Machine-learning estimates, not calculations

monoclinic HfO2, O interstitial beside Y substituting for Hf by ML-HSE06 => binding energy of the pair in charge state -1 0.34 eV
m-ZrO2, Cl_O substitution next to Lu replacing a Zr atom by ML-HSE06 => E_B (neutral) 4.84 eV
2H-MoS2, Cl_S-Cu_i complex by ML-predicted HSE06 => E_B (neutral) 0.46 eV
monoclinic Ga2O3, F at an O site next to Nb on the Ga site by ML-estimated HSE06 => charge-conserving binding energy for F_O(+1) + Nb_Ga(+2) → F_O–Nb_Ga(+3) -0.95 eV
HfZrO4 (space group Pc), single B atom replacing Zr in the first coordination shell of N occupying one O site, an ordered alloy by ML-HSE06 => binding energy of the +1 complex 2.16 eV
4H-SiC (space group P63mc), Pt-on-C substitution as a nearest neighbour of Be occupying one Si site by ML-estimated HSE06 => reaction energy gain for Be_Si(-2) + Pt_C(+1) → Be_Si–Pt_C(-1) 2.73 eV
rhombohedral LaAlO3 (space group R-3c), Na atom occupying a La site next to a F_i interstitial by ML-predicted HSE06 => binding energy for Na_La(-1) + F_i(+1) → Na_La–F_i(0) 1.47 eV
β-Si3N4, nearest-neighbor pair of interstitial O and substitutional Ga on the Si sublattice by estimated HSE06 => pair binding energy at total charge +1 0.63 eV
alpha-CaF2, B on Ca's site next to Lu on Ca's site by ML-HSE06 => binding energy (positive if they attract) (B_Ca(+1) + Lu_Ca(+1) → B_Ca–Lu_Ca(+2)) 0.01 eV
α-quartz SiO2, interstitial H atom and a single Na interstitial side by side by ML-predicted HSE06 => energy lowering upon pairing, H_i(-1) + Na_i(+1) → H_i–Na_i(0) 1.76 eV
wurtzite AlN (space group P63mc), nearest-neighbor pair of a Li_Al substitution and arsenic at an aluminum site by ML-estimated HSE06 => pair binding energy for a Fermi level at the conduction band's bottom -0.86 eV
A-La2O3, N at an O site paired with interstitial Cu by surrogate HSE06 => energy lowering upon pairing, N_O(0) + Cu_i(+1) → N_O–Cu_i(+1) 0.53 eV
hexagonal GaN, Li interstitial beside the Ga vacancy by ML-predicted HSE06 => charge-neutral pair binding energy 3.62 eV
diamond (C), nearest-neighbor pair of a vacant carbon site and germanium at a carbon site by ML-estimated HSE06 => binding energy (positive if they attract) (Ge_C(0) + v_C(0) → Ge_C–v_C(0)) 6.32 eV
c-BN, Cl_i interstitial beside substitutional tantalum on the boron sublattice by estimated HSE06 => fixed-charge binding energy (q = 0) 2.33 eV